Estimates only: a machine-learned model predicted what each named method would give, and no value below is a calculation or measurement. Some random noise has been added.

Q: What is the ML-estimated HSE06 neutral complex binding energy for P at a site normally held by Mo and an added H atom on top of the layer side by side in monolayer MoTe2? A: 1.55 eV.
Within ML-estimated HSE06, the defect-pair binding energy (all species neutral, positive for attraction) for La on the Si sublattice adjacent to a vacant O site in zircon, ZrSiO4 comes to about 6.9 eV.
Turning to the first-neighbour pair formed by the W adatom and the Te_Se substitutional defect in monolayer WSe2, the ML-estimated HSE06 binding energy (energy released when two neutral defects form a neutral pair) amounts to about -1.2 eV.
For a defect pair in GaP (F-43m) with the Hf_Ga substitutional defect next to the O-on-P substitution, the neutral-pair binding energy at the ML-estimated HSE06 level of theory is about 1.1 eV.
Evaluating the binding energy for H substituting for O and substitutional Re on the Sc site in adjacent positions in the bixbyite Sc2O3 lattice (remark: all defects neutral) with ML-estimated HSE06 gives 0.12 eV.
The ML-estimated HSE06 number for the neutral complex binding energy of Fe on the B sublattice immediately neighbouring Ni occupying one B site in BN (P63/mmc) is 0.6 eV.
